None of the values below was calculated or measured; each is a machine-learned estimate of what the named method would yield. Some random noise has been added.

Based on surrogate HSE06, the binding energy of the complex (neutral pair from neutral constituents, energy cost of separating the pair) for the palladium–nitrogen complex (Pdᵢ–N_Si) in zinc-blende Si₀.₅Ge₀.₅ (an ordered alloy) is estimated at about 0.9 eV.
The surrogate HSE06 value of the total binding energy for a dopant-vacancy complex of composition Mg2Zn2V in diamond cubic Si (Fd-3m) (remark: all defects neutral) is 6.7 eV.
At the surrogate HSE06 level, the Eb for neutral defects (energy released on pairing) for a substitutional Ba impurity neighboring a substitutional vanadium impurity in elemental silicon-I is about 3.09 eV.
At the surrogate HSE06 level, the attachment energy (one extra neutral interstitial joining a neutral cluster, positive if bound) for fluorine at an interstitial site held at a dopant-vacancy complex of composition N3V in α-Ge is about 2.4 eV.
